Estimated by a model fitted to DFT

estimated r2SCAN+rVV10 run on film of Ag₃Sn(100) [Pmmn] on Ir(111) [Fm3̄m] finished: ideal work of separation (W_sep) = 3.06 J m-2
estimated r2SCAN+rVV10 run on film of PtCoO₂(0001) [R3̄m] on SrTe(100) [Fm3̄m] (remark: this method failed a lab check: work of separation) finished: ideal work of separation (W_sep) = 2.32 J m-2
estimated r2SCAN+rVV10 run on P3121 GaPO4(0001) on P63mc BeO(11-20) finished: ideal work of separation (W_sep) = 1.01 J m-2
estimated r2SCAN+rVV10 run on R-3c Ti2O3(01-12) on I4mm BaSrTi2O6(100) [perovskite (110)] (remark: this method failed a lab check: work of separation) finished: ideal work of separation (W_sep) = 1.51 J m-2
estimated r2SCAN+rVV10 run on P63/mmc Zr2InN(0001) on Fm-3m Pd(111) finished: ideal work of separation (W_sep) = 5.36 J m-2
estimated r2SCAN+rVV10 run on film of VB(010) [Cmcm] on AlInAs₂(001) [P4̄m2] [zincblende (100)] (remark: this method failed a lab check: work of separation) finished: ideal work of separation (W_sep) = 2.3 J m-2
estimated r2SCAN+rVV10 run on Pm-3m YPt3(111) on Fd-3m ZnAl2O4(111) (remark: this method failed a lab check: work of separation) finished: ideal work of separation (W_sep) = 3.13 J m-2
estimated r2SCAN+rVV10 run on film of MoTe₂(001) [P2₁/m] on NiSi(011) [Pnma] finished: ideal work of separation (W_sep) = 0.76 J m-2
estimated r2SCAN+rVV10 run on film of ZrTe(101̄0) [P6̄m2] on Li(100) [Im3̄m] finished: ideal work of separation (W_sep) = 1.14 J m-2
estimated r2SCAN+rVV10 run on film of Co₂FeAl(111) [Fm3̄m] on MnSb(101̄1) [P6₃/mmc] finished: ideal work of separation (W_sep) = 3.57 J m-2
estimated r2SCAN+rVV10 run on film of Pd(111) [Fm3̄m] on AlO₂H(100) [Pnma] (remark: this method failed a lab check: work of separation) finished: ideal work of separation (W_sep) = 0.58 J m-2
estimated r2SCAN+rVV10 run on film of Bi₂Al₄O₉(001) [Pbam] on BiI₃(011̄2) [R3̄] finished: ideal work of separation (W_sep) = 0.56 J m-2